Surrogate-model predictions

| Crystal | Symmetry | Case | Theory | Result |
|---|---|---|---|---|
| hafnium(IV) oxide | Pca2_1 | fluorine replacing oxygen complexed with phosphorus replacing oxygen | estimated HSE06 hybrid DFT | pairing energy for Fermi level at the host's own trapped hole's level (positive = bound) -1.28 eV |
| boron nitride | F-43m | silicon replacing boron complexed with tin replacing boron | estimated HSE06 hybrid DFT | pairing energy for Si_B^- + Sn_B^- -> (Si_B–Sn_B)^2- (positive = bound) 1.32 eV |
| MgO | Fm-3m | Li on Mg's site next to Sr on Mg's site | ML-HSE06 hybrid DFT | pairing energy for neutral pair from neutral constituents (positive = bound) 0.62 eV |
| 2H-aluminium nitride | - | lanthanum replacing aluminum complexed with yttrium replacing aluminum | estimated HSE06 hybrid DFT | pairing energy for La_Al^+ + Y_Al^0 -> (La_Al–Y_Al)^+ (positive = bound) 0.04 eV |
| 4H-SiC | P63mc | Ga on C's site next to Sc on Si's site | ML-HSE06 hybrid DFT | pairing energy for Ga_C^2+ + Sc_Si^0 + h⁺ -> (Ga_C–Sc_Si)^3+ (positive = bound) 1.63 eV |
| β-gallium sesquioxide | - | boron replacing gallium complexed with lithium replacing gallium | estimated HSE06 hybrid DFT | pairing energy for B_Ga^0 + Li_Ga^2- -> (B_Ga–Li_Ga)^2- (positive = bound) 0.26 eV |
| tetragonal germanium(IV) oxide | - | magnesium replacing germanium complexed with antimony replacing germanium | estimated HSE06 hybrid DFT | pairing energy for Mg_Ge^0 + Sb_Ge^+ -> (Mg_Ge–Sb_Ge)^+ (positive = bound) 0.3 eV |
| monoclinic zirconium(IV) oxide | - | rhenium replacing zirconium complexed with zinc replacing zirconium | surrogate HSE06 hybrid DFT | pairing energy for Re_Zr^+ + Zn_Zr^2- -> (Re_Zr–Zn_Zr)^- (positive = bound) 0.62 eV |
| ordered Hf0.5Zr0.5O2 | Pc | hafnium vacancy complexed with a fluorine interstitial, compositionally ordered alloy | ML-predicted HSE06 hybrid DFT | pairing energy for Fermi energy at mid-gap (positive = bound) 0.33 eV |
| β-trisilicon tetranitride | - | boron replacing silicon complexed with zirconium replacing silicon | ML-HSE06 hybrid DFT | pairing energy for neutral pair from neutral constituents (positive = bound) 0.45 eV |
| rutile tin(IV) oxide | P4_2/mnm | copper interstitial complexed with a copper interstitial | ML-predicted HSE06 hybrid DFT | pairing energy for Fermi energy at the conduction band edge (positive = bound) 0.31 eV |
| α-aluminum(III) oxide | - | arsenic replacing oxygen complexed with the aluminum vacancy | ML-HSE06 hybrid DFT | pairing energy for As_O^2+ + V_Al^2- -> (As_O–V_Al)^0 (positive = bound) 5.48 eV |
| alpha-quartz silicon(IV) oxide | P3_221 | phosphorus replacing oxygen complexed with interstitial oxygen | estimated HSE06 hybrid DFT | pairing energy for P_O^- + O_i^2- -> (P_O–O_i)^3- (positive = bound) -0.64 eV |
| bixbyite diindium trioxide | - | silver replacing indium complexed with arsenic replacing oxygen | surrogate HSE06 hybrid DFT | pairing energy for Ag_In^2- + As_O^+ -> (Ag_In–As_O)^- (positive = bound) 1.77 eV |
| zincblende Si0.5Ge0.5 | - | boron replacing germanium complexed with magnesium replacing germanium, compositionally ordered alloy | surrogate HSE06 hybrid DFT | pairing energy for B_Ge^- + Mg_Ge^0 -> (B_Ge–Mg_Ge)^- (positive = bound) 0.28 eV |
| wurtzite beryllium monoxide | - | interstitial beryllium complexed with a nitrogen interstitial | surrogate HSE06 hybrid DFT | pairing energy for Be_i^0 + N_i^- -> (Be_i–N_i)^- (positive = bound) 3.56 eV |
| 2H-moly disulfide | P6_3/mmc | niobium replacing molybdenum complexed with tungsten replacing molybdenum | surrogate HSE06 hybrid DFT | pairing energy for neutral pair from neutral constituents (positive = bound) -0.13 eV |
| wurtzite gallium mononitride | P6_3mc | zinc replacing gallium complexed with a nickel interstitial | surrogate HSE06 hybrid DFT | pairing energy for Zn_Ga^- + Ni_i^+ -> (Zn_Ga–Ni_i)^0 (positive = bound) 0.95 eV |
| cubic gallium monoarsenide | - | beryllium replacing gallium complexed with a carbon interstitial | ML-predicted HSE06 hybrid DFT | pairing energy for Be_Ga^- + C_i^0 -> (Be_Ga–C_i)^- (positive = bound) 0.56 eV |
| cubic BAs | F-43m | S on As's site next to interstitial Cu | ML-predicted HSE06 hybrid DFT | pairing energy for S_As^+ + Cu_i^- -> (S_As–Cu_i)^0 (positive = bound) 1.33 eV |
| indium gallium zinc oxide | P2/m | cadmium replacing zinc complexed with zinc on the gallium site, compositionally ordered alloy | ML-estimated HSE06 hybrid DFT | pairing energy for Cd_Zn^0 + Zn_Ga^0 -> (Cd_Zn–Zn_Ga)^0 (positive = bound) 0.12 eV |
| diamond cubic Si | Fd-3m | Ga on Si's site next to interstitial vanadium (V, which isn't a vacancy) | ML-predicted HSE06 hybrid DFT | pairing energy for Fermi energy at the valence band edge (positive = bound) 1.1 eV |
| diamond (carbon) | - | nitrogen on a lattice site complexed with a lithium interstitial | surrogate HSE06 hybrid DFT | pairing energy for N_C^0 + Li_i^+ -> (N_C–Li_i)^+ (positive = bound) 1.38 eV |
| wurtzite zinc monoxide | - | copper replacing zinc complexed with silicon replacing oxygen | estimated HSE06 hybrid DFT | pairing energy for Cu_Zn^0 + Si_O^0 -> (Cu_Zn–Si_O)^0 (positive = bound) 0.81 eV |
| tetragonal strontium titanium trioxide | - | rhenium replacing strontium complexed with the oxygen vacancy | ML-predicted HSE06 hybrid DFT | pairing energy for Re_Sr^2+ + V_O^2+ -> (Re_Sr–V_O)^4+ (positive = bound) 0.01 eV |
| cuprite red copper oxide | - | lanthanum replacing copper complexed with the oxygen vacancy | ML-estimated HSE06 hybrid DFT | pairing energy for Fermi energy at mid-gap (positive = bound) 0.48 eV |
| C-type yttrium sesquioxide | - | cobalt interstitial complexed with a copper interstitial | surrogate HSE06 hybrid DFT | pairing energy for Fermi energy at mid-gap (positive = bound) 0.05 eV |
| HfSiO4 | I41/amd | Na on Hf's site next to Se on O's site | ML-HSE06 hybrid DFT | pairing energy for neutral pair from neutral constituents (positive = bound) 4.21 eV |
| cubic calcium difluoride | - | gallium replacing calcium complexed with magnesium replacing calcium | estimated HSE06 hybrid DFT | pairing energy for Fermi energy at the conduction band edge (positive = bound) 0.24 eV |
| zinc-blende InP | F-43m | F on P's site next to Ti on In's site | surrogate HSE06 hybrid DFT | pairing energy for Fermi energy at the conduction band edge (positive = bound) 0.64 eV |
| zincblende zinc monosulfide | - | selenium replacing sulfur complexed with a nickel interstitial | ML-estimated HSE06 hybrid DFT | pairing energy for Fermi energy at the conduction band edge (positive = bound) 0.14 eV |
| rhombohedral lanthanum aluminium oxide | - | indium replacing lanthanum complexed with rhenium replacing aluminum | ML-HSE06 hybrid DFT | pairing energy for In_La^0 + Re_Al^- -> (In_La–Re_Al)^- (positive = bound) 0.26 eV |